Estimates for ideal, clean interfaces

## BaAg5(10-10)/Ba3W2O9(11-20)
ML-r²SCAN+rVV10 results
remark: this method failed a lab check: work of separation
ideal work of separation (W_sep): 1.23 J/m²

## BaTe3(100)/BeO(10-10)
ML-r²SCAN+rVV10 results
ideal work of separation (W_sep): 0.36 J/m²